YMo2SbO9 [C2/c], interstitial H by ML-hybrid DFT (HSE06) (remark: further charges may be stable) → transition level ε(0/+) measured from the VBM 2.77 eV
Cd3SiO5 [P4/nmm], Cl on O's site by ML-DD-RSH-CAM (remark: further charges may be stable) → transition level ε(0/+) measured from the VBM 3.66 eV